Estimated by a model fitted to DFT

With surrogate HSE06, we obtain for the Cl_i-Cr_i pair in monoclinic ZrO2 in P21/c a reaction energy gain for Cl_i(+1) + Cr_i(+2) → Cl_i–Cr_i(+3) of 0.15 eV.

Calculations on N hopping via vacancies in SiC in F-43m (3C, on Si's site, paired with a vacancy of Si, charge +3) with estimated HSE06 yield a migration energy of 7.13 eV.

Calculations on a Be interstitial beside Sc at a Hf site in monoclinic HfO2 with surrogate HSE06 (remark: shallow levels aren't counted) yield a distance of the +2/+1 level below the conduction band of 5.63 eV.

With ML-estimated r2SCAN, we obtain for the 0 state of Sb on Si moving with a neighbouring V_Si in Si in Fd-3m (diamond-cubic) a migration enthalpy of 1.28 eV.

With ML-HSE06, we obtain for Re migration by the interstitial mechanism in Al2O3 in R-3c (corundum, charge +3) a migration enthalpy of 4.07 eV.

With ML-estimated HSE06, we obtain for a complex of S substituting for O and O on the Si sublattice at nearest-neighbour separation in alpha-quartz SiO2 in P3221 (remark: shallow levels aren't counted) a thermodynamic charge transition level (+1/0) from the valence band of 2.07 eV.

Calculations on the nearest-neighbour pair of an interstitial O atom and an extra F atom between lattice sites in wurtzite GaN with surrogate HSE06 yield a binding energy (positive if they attract) (F_i(+1) + O_i(0) → F_i–O_i(+1)) of 1.31 eV.

With estimated HSE06, we obtain for the Mo_Ga substitutional defect as a nearest neighbour of the Na_i defect in β-Ga2O3 a defect-pair binding energy for Mo_Ga(0) + Na_i(+1) → Mo_Ga–Na_i(+1) of 0.09 eV.

With ML-HSE06, we obtain for Mg occupying one Al site with O at an interstitial site as its nearest neighbour in wurtzite AlN in P63mc a reaction energy gain for Mg_Al(-1) + O_i(0) → Mg_Al–O_i(-1) of 0.4 eV.

With ML-estimated HSE06, we obtain for the 0 state of W(Zn) diffusing via V(Zn) in ZnTe (zinc-blende) a diffusion barrier of 1.79 eV.

Calculations on C on the In site paired with a In vacancy, q = -2 in bixbyite In2O3 with ML-r2SCAN yield a rate-limiting migration barrier of 2.49 eV.